Neural-network predictions for real and hypothetical materials (not simulated directly)

| formula | space group | theory | intrinsic resistivity at 300 K [μΩ·cm] |
|---|---|---|---|
| S3Y4 | Cmmm | ML-DFT (r2SCAN) | 49 |
| Mo4N13Si4Ti2 | P-6m2 | ML-DFT (r2SCAN) | 35 |
| ZrTi3Mo2 | P4/mmm | ML-DFT-PBEsol | 44 |
| Sb5U3Zr | P6_3/mcm | ML-DFT (r2SCAN) | 59 |
| Am2BiIr2O14V | P31m | ML-DFT (r2SCAN) | 121 |
| Ta2As3P4 | P4/m | ML-DFT (r2SCAN) | 55 |
| N3Y4 | I-4m2 | ML-DFT (r2SCAN) | 37 |
| Pr3GeN | Pm-3m | ML-DFT (r2SCAN) | 49 |
| As2GeLa4S | Cmme | ML-DFT-PBEsol | 58 |
| InGe6Se8 | R-3 | ML-PBEsol + spin-orbit coupling | 153 |
| LaRh | Pm-3m | ML-DFT (r2SCAN) | 18 |
| B2Ni5Y | Immm | ML-DFT-PBEsol | 15 |
| AlAuMg2 | P6_3/mmc | ML-DFT-PBEsol | 11 |
| P2RuZn | P6_3/mmc | ML-PBEsol + spin-orbit coupling | 47 |
| BaCoSe3 | P63/mmc | ML-PBEsol + spin-orbit coupling | 109 |
| BSc2Sn | P6_3/mmc | ML-DFT-PBEsol | 24 |
| KTl | P-1 | ML-DFT-PBEsol | 68 |
| N9Ta7 | P321 | ML-DFT (r2SCAN) | 158 |
| Ca4In11RhZr | P4/nmm | ML-PBEsol + spin-orbit coupling | 31 |
| FeIn4Rh3Ru16 | P-43m | ML-DFT (r2SCAN) | 57 |
| TaTiZn | Cmme | ML-DFT-PBEsol | 35 |
| Mo6Sr | Cmcm | ML-DFT (r2SCAN) | 38 |
| SmNb5Zn2 | I4/mmm | ML-DFT (r2SCAN) | 52 |
| Ba4AlSi3 | Pmm2 | ML-DFT (r2SCAN) | 117 |
| Ga4Ni3Ru | Pm | ML-DFT (r2SCAN) | 18 |
| B2Co3Dy | P6/mmm | ML-DFT (r2SCAN) | 18 |
| GaPt2Ti | Fm-3m | ML-PBEsol + spin-orbit coupling | 103 |
| Co2N2Na | P-3m1 | ML-DFT (r2SCAN) | 31 |
| CHfNZr | P4/nmm | ML-DFT (r2SCAN) | 14 |
| OSSc2 | P6_3/mmc | ML-DFT-PBEsol | 35 |
| Fe4Hf5V | P4/mmm | ML-DFT (r2SCAN) | 29 |
| BaPtGe3 | I4mm | ML-PBEsol + spin-orbit coupling | 22 |